About these data: all values are estimated by a machine-learned model of the named method and are neither calculated nor measured. Some random noise has been added.

The ML-estimated HSE06 data give the binding energy (cost of moving the two defects far apart, all species neutral) for substitutional Pt on the Mo site immediately neighbouring substitutional Bi on the Mo site in monolayer MoSe2 as about 1.5 eV.
In the case of a pair of adjacent defects in fluorite CeO2 comprising the Ag_i defect and Ti at an interstitial site, the neutral-pair binding energy (positive when the pair is more stable than its separate neutral parts) from ML-estimated HSE06 is 0.9 eV.
Property: binding energy (separated minus paired, all defects neutral); system: an extra Fe atom between lattice sites trapped at an empty P lattice site in InP (F-43m); ML-estimated HSE06 value: 1.97 eV.
At the ML-estimated HSE06 level, the neutral-state binding energy for one Cr atom in place of a host Sc atom next to the Pd interstitial in Sc2O3 is about 1.36 eV.
The entry for a pair of adjacent defects in BN (P63/mmc) comprising an extra B atom between lattice sites and a single Sb atom replacing N records the ML-estimated HSE06 pair stabilization energy (energy saved by combining two neutral defects into a neutral complex) as 3.09 eV.
The ML-estimated HSE06 number for the neutral-state binding energy of a defect pair in AlAs (F-43m) with the Hf-on-Al substitution next to an extra Pd atom between lattice sites is 1.1 eV.
For one Br atom in place of a host S atom next to interstitial Cu in ZnS, the neutral-pair binding energy (positive when the pair is more stable than its separate neutral parts) at the ML-estimated HSE06 level of theory is about 0.60 eV.
The short answer is that the ML-estimated HSE06 pairing energy (isolated neutral defects minus neutral pair, positive if bound) for a complex of an adsorbed Au atom and the F adatom at nearest-neighbour separation in monolayer WSe2 is 3.5 eV.
For monolayer MoS2 containing an added Cu atom on top of the layer and a single S vacancy as nearest neighbours, the ML-estimated HSE06 pair stabilization energy (energy saved by combining two neutral defects into a neutral complex) is 2.23 eV.
[ML-estimated HSE06] The pair binding energy (energy of the isolated neutral defects minus that of the neutral pair) for an added Ag atom on top of the layer next to the C-on-Mo substitution in monolayer MoSe2 is 2.1 eV.
For As occupying one S site with P occupying one S site as its nearest neighbour in bulk 2H-MoS2, the binding energy (neutral pair relative to its separate neutral parts, positive if bound) expected from ML-estimated HSE06 is about 0.48 eV.
In this work, the complex binding energy (sum of the two neutral formation energies minus that of the neutral pair) for a complex of substitutional Cr on the Ga site and a single F atom replacing As at nearest-neighbour separation in GaAs at the ML-estimated HSE06 level is 0.5 eV.
Note that the ML-estimated HSE06 neutral binding energy (referenced to the two isolated neutral defects, positive if pairing is favoured) for one B atom in place of a host Al atom and Li on the La sublattice on neighbouring sites in LaAlO3 is 1.0 eV.
Within ML-estimated HSE06, the binding energy (neutral pair relative to its separate neutral parts, positive if bound) for a pair of adjacent defects in ZnS comprising the Co_i defect and a single Sb atom replacing Zn comes to 1.93 eV.
